Machine-learning estimates, not calculations

Crystal & Functional & Remark & Work of separation [J/m²] \\
\hline
Pnma NiGe(011)/P2_1/m NbSe3(10-1) & estimated r2SCAN+rVV10 & - & 0.68 \\
Ca(111)/Li3PO4(110) stack & estimated r2SCAN+rVV10 & this method failed a lab check: a work of adhesion's change between two substrates & 0.48 \\
Pm-3m YbIn(111)/P6/mmm NbB2(0001) & estimated r2SCAN+rVV10 & - & 3.19 \\
I-4 Cu2ZnSnS4(001)/Cmc2_1 Ca3Ti2O7(100) & estimated r2SCAN+rVV10 & - & 1.17 \\
C2/c SrGeO3(11-1)/Fm-3m PrN(100) & estimated r2SCAN+rVV10 & - & 0.66 \\
Fm-3m Rh2P(110)/I4_1md TaAs(103) & estimated r2SCAN+rVV10 & - & 2.29 \\
P4_2/mnm TaO2(100)/Fm-3m VH2(111) & estimated r2SCAN+rVV10 & - & 1.77 \\
C2/m Ni3Sn4(100)/Fm-3m NbN(100) & estimated r2SCAN+rVV10 & - & 2.29 \\
P21/c Pd7Se2(10-1) on R-3m CaCN2(01-12) & estimated r2SCAN+rVV10 & this method failed a lab check: work of separation & 0.89 \\
P4/nmm BaZrN2(001)/P2_1/c Ag2SiS3(001) & estimated r2SCAN+rVV10 & - & 0.75 \\
Cmcm Zr3AlN(001)/I-42m Ag2BaGeS4(110) & estimated r2SCAN+rVV10 & this method failed a lab check: work of separation & 2.21 \\
Fd-3m LiGa(110)/Fd-3m Gd2Sn2O7(110) & estimated r2SCAN+rVV10 & this method failed a lab check: work of separation & 1.36 \\
P4/nmm Ta2Se(001) on I41/a HfGeO4(001) & estimated r2SCAN+rVV10 & this method failed a lab check: work of separation & 0.54 \\
I4/mmm In(101)/R-3m Pt3Te4(0001) & estimated r2SCAN+rVV10 & - & 0.67 \\
Ga(010)/rutile-structured TiO2(101) stack & estimated r2SCAN+rVV10 & this method failed a lab check: a work of adhesion's change between two substrates & 0.9 \\
I4/mcm W2B(001) on I4/mmm SrO2(001) & estimated r2SCAN+rVV10 & this method failed a lab check: work of separation & 5.64 \\
Pm-3m TbHg(100) on P63/mmc Co(0001) & estimated r2SCAN+rVV10 & - & 3.51 \\
Fm-3m Pt(111)/P6_3/mcm Mn5Ge3(10-10) & estimated r2SCAN+rVV10 & - & 4.07 \\
Fd-3m YNi2(100)/Fm-3m SnTe(100) & estimated r2SCAN+rVV10 & this method failed a lab check: work of separation & 2.46 \\
I4/m Ti4O5(101)/P6_3/mmc La(0001) & estimated r2SCAN+rVV10 & - & 2.51 \\
Pm-3m YbPd(110)/P6_3/mmc VP(10-10) & estimated r2SCAN+rVV10 & - & 2.09 \\
P63/mmc Zr(10-11) on R-3m YOF(01-12) & estimated r2SCAN+rVV10 & this method failed a lab check: work of separation & 1.55 \\
P6_3/mmc NiSb(10-10)/F-43m ScPdSb(100) & estimated r2SCAN+rVV10 & this method failed a lab check: work of separation & 1.36 \\
P6_3mc InN(0001)A/I4/mmm SrO2(001) & estimated r2SCAN+rVV10 & - & 0.64 \\